Surrogate-model predictions (not calculations)

We ran ML-r2SCAN+rVV10 on SiTaYOxNy glass (Si:Ta:Y = 72:19:9, O:N = 53:47) (remark: a learned potential made the glass) and found that its formation energy is -2.10 eV/atom.

We ran ML-r2SCAN+rVV10 on Ge69Se19Te12 glass (remark: a learned potential made the glass) and found that its formation energy is 0.07 eV/atom.

We ran ML-r2SCAN+rVV10 on Ge7Sb6Te87 glass (remark: a learned potential made the glass) and found that its formation energy is 0.10 eV/atom.

We ran ML-r2SCAN meta-GGA on glassy Ti42Zr58 (remark: a learned potential made the glass) and found that its formation energy is 0.15 eV/atom.

When LaAlOxNy glass (La:Al = 56:44, O:N = 77:23) is calculated with ML-r2SCAN+rVV10 (remark: a learned potential made the glass), the formation energy is -3.00 eV/atom.

When BSiOxNy glass (B:Si = 62:38, O:N = 80:20) is calculated with ML-r2SCAN+rVV10 (remark: a learned potential made the glass), the formation energy is -2.29 eV/atom.

When amorphous Mg61Nb39 oxide is calculated with ML-r2SCAN+rVV10 (remark: a learned potential made the glass), the formation energy is -2.93 eV/atom.

We ran ML-r2SCAN+rVV10 on As9Bi18Si7Te66 glass (remark: a learned potential made the glass) and found that its formation energy is 0.00 eV/atom.

When glassy B13Co36Fe51 is calculated with ML-r2SCAN meta-GGA (remark: a learned potential made the glass), the formation energy is 0.04 eV/atom.

We ran ML-r2SCAN+rVV10 on HfZrSiOxNy glass (Hf:Zr:Si = 61:20:19, O:N = 61:39) (remark: a learned potential made the glass) and found that its formation energy is -2.75 eV/atom.

We ran ML-r2SCAN+rVV10 on B10H10O51Si29 glass (ρ = 2.181 g/cm³) (remark: a learned potential made the glass) and found that its formation energy is -2.18 eV/atom.

When amorphous Ta55Mg45 oxide is calculated with ML-r2SCAN+rVV10 (remark: a learned potential made the glass), the formation energy is -3.04 eV/atom.

We ran ML-r2SCAN+rVV10 on Nb0.57La0.34Si0.09O2.115 glass (remark: a learned potential made the glass) and found that its formation energy is -3.21 eV/atom.

When Ge19Se15Te66 glass is calculated with ML-r2SCAN+rVV10 (remark: a learned potential made the glass), the formation energy is 0.03 eV/atom.

When glassy Mo59Ta41 is calculated with ML-r2SCAN meta-GGA (remark: a learned potential made the glass), the formation energy is 0.21 eV/atom.

We ran ML-r2SCAN+rVV10 on As19Sn23Te58 glass (remark: a learned potential made the glass) and found that its formation energy is 0.02 eV/atom.